# Estimates from a network trained on simulations for possibly hypothetical materials (not simulated directly)

ML-DFT-r2SCAN run on AuLaRu2Si2 (P4mm) finished: E_f = -0.79 eV/atom
ML-r2SCAN+U run on monoclinic FK2Ni3O12P3Zn (#11) finished: E_f = -2.25 eV/atom
ML-DFT-r2SCAN run on tetragonal Ru2TaTi (#123) finished: E_f = -0.61 eV/atom
ML-DFT-r2SCAN run on cubic HfIrLiSi (#216) finished: E_f = -0.88 eV/atom
ML-DFT-r2SCAN run on SnNb2F11 (Ibam) finished: E_f = -3.11 eV/atom
ML-DFT-r2SCAN run on tetragonal HoRu2Si2 (#139) finished: E_f = -0.99 eV/atom
ML-r2SCAN+rVV10 run on C14H24Br3CuAs4 (P-1) finished: E_f = -0.13 eV/atom
ML-DFT-r2SCAN run on trigonal Fe2RuSc2Ti (#164) finished: E_f = -0.22 eV/atom